Estimated by a model fitted to DFT

Within ML-predicted r2SCAN+rVV10, P6/mmm ThNi2(10-11) on I4/mmm TiAl3(101) is found to have a work of interfacial separation of 3.25 J m⁻². Within ML-predicted r2SCAN+rVV10, the monoclinic MoO2(10-1)/PdSi(011) interface is found to have a work of interfacial separation of 1.54 J m⁻². the ZrCoBi(100)/ZnTe(110) interface was studied in ML-predicted r2SCAN+rVV10, where its work of interfacial separation equals 1.04 J m⁻². Within ML-predicted r2SCAN+rVV10, the Au(111)/YNi2(111) interface is found to have a work of interfacial separation of 3.18 J m⁻². Within ML-predicted r2SCAN+rVV10, the ZrW2(111)/CsPbF3(110) interface (remark: this method failed a lab check: work of separation) is found to have a work of interfacial separation of 1.5 J m⁻². Within ML-predicted r2SCAN+rVV10, B-terminated Mo2B(001) with a CuAu(101) overlayer (remark: this method has passed no lab check, and failed one on pairs that react) is found to have a work of separation (WoS) of 3.16 J m⁻². the CuAu(001)/Ni2B(101) interface was studied in ML-predicted r2SCAN+rVV10, where its work of interfacial separation equals 4.02 J m⁻². Within ML-predicted r2SCAN+rVV10, the Cu(110)/Y2C3(110) interface is found to have a work of interfacial separation of 2.5 J m⁻². Sn(100) on YSi(111) (CrB structure) was studied in ML-predicted r2SCAN+rVV10 (remark: this method has passed no lab check, and failed one on pairs that react), where its work of separation (WoS) equals 1.46 J m⁻². Within ML-predicted r2SCAN+rVV10, the RhSi(100)/WSi2(001) interface is found to have a work of interfacial separation of 3.42 J m⁻². P63/mmc Pt2B(10-10) on P41212 SiO2(101) was studied in ML-predicted r2SCAN+rVV10 (remark: this method failed a lab check: work of separation), where its work of interfacial separation equals 2.31 J m⁻². the Pd2B(101)/tetragonal PbTiO3(210) interface was studied in ML-predicted r2SCAN+rVV10 (remark: this method failed a lab check: work of separation), where its work of interfacial separation equals 1.19 J m⁻². Within ML-predicted r2SCAN+rVV10, the TiH2(101)/V3B2(110) interface is found to have a work of interfacial separation of 3.69 J m⁻². the Au(100)/LaSb(100) interface was studied in ML-predicted r2SCAN+rVV10, where its work of interfacial separation equals 1.81 J m⁻². Within ML-predicted r2SCAN+rVV10, the tetragonal MoO2(100)/PbS(111) interface (remark: this method failed a lab check: work of separation) is found to have a work of interfacial separation of 0.46 J m⁻². Within ML-predicted r2SCAN+rVV10, Pm-3m LaMg(111) on I4/mcm Mo5Si3(110) is found to have a work of interfacial separation of 2.6 J m⁻². the ZrS(001)/AgIn5Se8(001) interface was studied in ML-predicted r2SCAN+rVV10 (remark: this method failed a lab check: work of separation), where its work of interfacial separation equals 0.44 J m⁻². R-3c Ni3C(01-12) on Pnma Ca2Si(100) was studied in ML-predicted r2SCAN+rVV10 (remark: this method failed a lab check: work of separation), where its work of interfacial separation equals 2.7 J m⁻². Within ML-predicted r2SCAN+rVV10, the hexagonal La(0001)/SnSe2(0001) interface (remark: this method failed a lab check: work of separation) is found to have a work of interfacial separation of 3.01 J m⁻². Within ML-predicted r2SCAN+rVV10, the Mg(10-10)/YH2(111) interface is found to have a work of interfacial separation of 1.22 J m⁻². Cmcm BaPd(010) on R-3m NaHoS2(10-14) was studied in ML-predicted r2SCAN+rVV10 (remark: this method failed a lab check: work of separation), where its work of interfacial separation equals 0.8 J m⁻². Within ML-predicted r2SCAN+rVV10, C2/m NbTe2(10-1) on I41/a SrWO4(112) (remark: this method failed a lab check: work of separation) is found to have a work of interfacial separation of 0.36 J m⁻². Within ML-predicted r2SCAN+rVV10, the MgB2(10-11)/CuInTe2(001) interface (remark: this method failed a lab check: work of separation) is found to have a work of interfacial separation of 1.27 J m⁻². Within ML-predicted r2SCAN+rVV10, the ThSiO4(110)/Zn2V2O7(111) interface is found to have a work of interfacial separation of 1.09 J m⁻². Within ML-predicted r2SCAN+rVV10, the MnTe(0001)/CaZn2P2(0001) interface is found to have a work of interfacial separation of 0.46 J m⁻². Within ML-predicted r2SCAN+rVV10, Im-3m Li(110) on Pnma Ca3SiO(001) (remark: this method failed a lab check: work of separation) is found to have a work of interfacial separation of 0.81 J m⁻². the BaMoO4(112)/SrBi2Ta2O9(100) interface was studied in ML-predicted r2SCAN+rVV10, where its work of interfacial separation equals 0.94 J m⁻². the TiGe2(010)/AlSb(110) interface was studied in ML-predicted r2SCAN+rVV10 (remark: this method failed a lab check: work of separation), where its work of interfacial separation equals 1.13 J m⁻². the Ti3SiC2(0001)/ZrS2(0001) interface was studied in ML-predicted r2SCAN+rVV10 (remark: this method failed a lab check: work of separation), where its work of interfacial separation equals 2.74 J m⁻². Within ML-predicted r2SCAN+rVV10, the IrF3(0001)/Ag2BaSnSe4(010) interface is found to have a work of interfacial separation of 1 J m⁻². Within ML-predicted r2SCAN+rVV10, the Tb(0001)/YbPd(110) interface is found to have a work of interfacial separation of 2.18 J m⁻². the CaAg(001)/SrN2O6(110) interface was studied in ML-predicted r2SCAN+rVV10 (remark: this method failed a lab check: work of separation), where its work of interfacial separation equals 1.79 J m⁻².